Learned estimates of DFT results for possibly hypothetical materials

According to ML-DFT-r2SCAN, La2Sb on O-terminated diamond(100) has an interfacial energy of -5.5 J m⁻².

According to ML-DFT-r2SCAN, ScAs on c-BN(001) has an interfacial energy of 3.5 J m⁻².

At the ML-DFT-r2SCAN level, Ca2In on InAlP2(001) shows an interfacial energy of -1.0 J m⁻².

According to ML-DFT-r2SCAN, Gd3Si5 on ZnS(001) has an interfacial energy of -0.6 J m⁻².

At the ML-DFT-r2SCAN level, IrSi on GaSb(100) shows an interfacial energy of 1.1 J m⁻².

At the ML-DFT-r2SCAN level, MoRh3 on AlN(0001) shows an interfacial energy of 2.3 J m⁻².

At the ML-DFT-r2SCAN level, ZrSi2 on c-BN(001) shows an interfacial energy of 2.7 J m⁻².

According to ML-DFT-r2SCAN, Hf2Pd on 6H-SiC(0001) has an interfacial energy of 1.2 J m⁻².

According to ML-DFT-r2SCAN, LaIr2 on AlP(001) has an interfacial energy of 0.4 J m⁻².

At the ML-DFT-r2SCAN level, LaRh3 on GaAs(001) shows an interfacial energy of -0.5 J m⁻².

At the ML-DFT-r2SCAN level, YNi on InGaP2(110) shows an interfacial energy of -1.8 J m⁻².

According to ML-DFT-r2SCAN, Ni5Ga3 on In2AsP(001) has an interfacial energy of 0.9 J m⁻².

At the ML-DFT-r2SCAN level, MgCu2 on H-terminated diamond(110) shows an interfacial energy of 0.3 J m⁻².

According to ML-DFT-r2SCAN, AuPb2 on SiGe(110) has an interfacial energy of 0.7 J m⁻².

At the ML-DFT-r2SCAN level, Ti5Si3 on AlP(001) shows an interfacial energy of 0.7 J m⁻².

According to ML-DFT-r2SCAN, Pb on InGaAs2(001) has an interfacial energy of 0.5 J m⁻².

At the ML-DFT-r2SCAN level, CaSi on 3C-SiC(100) shows an interfacial energy of 1.8 J m⁻².

At the ML-DFT-r2SCAN level, HfGa3 on O-terminated diamond(001) shows an interfacial energy of -3.5 J m⁻².

At the ML-DFT-r2SCAN level, CuSe2 on Si(111), with segregated N shows an interfacial energy of -0.3 J m⁻².

At the ML-DFT-r2SCAN level, Yb on InP(110) shows an interfacial energy of -2.9 J m⁻².

According to ML-DFT-r2SCAN, ScAu on BP(110) has an interfacial energy of 0.7 J m⁻².

At the ML-DFT-r2SCAN level, La2Ni3 on β-Ga2O3(100) shows an interfacial energy of -3.6 J m⁻².

According to ML-DFT-r2SCAN, Sr on H-terminated diamond(110) has an interfacial energy of -0.6 J m⁻².

According to ML-DFT-r2SCAN, Hf on CdSe(000-1) has an interfacial energy of -0.6 J m⁻².

At the ML-DFT-r2SCAN level, PdSn3 on GaP(100) shows an interfacial energy of 0.8 J m⁻².

At the ML-DFT-r2SCAN level, Be on BP(110) shows an interfacial energy of 2.2 J m⁻².

At the ML-DFT-r2SCAN level, AuGa on Si(111), with Er segregation shows an interfacial energy of 0.1 J m⁻².

At the ML-DFT-r2SCAN level, TaB on CdS(0001) shows an interfacial energy of 1.2 J m⁻².

At the ML-DFT-r2SCAN level, BaSi on AlAs(110) shows an interfacial energy of -0.3 J m⁻².

At the ML-DFT-r2SCAN level, Pd3B on Ga2AsP(001) shows an interfacial energy of 0.5 J m⁻².

At the ML-DFT-r2SCAN level, V3Sb on AlGaN2(000-1) shows an interfacial energy of 0.9 J m⁻².

According to ML-DFT-r2SCAN, Ti3SiC2 on β-Ga2O3(010) has an interfacial energy of -2.0 J m⁻².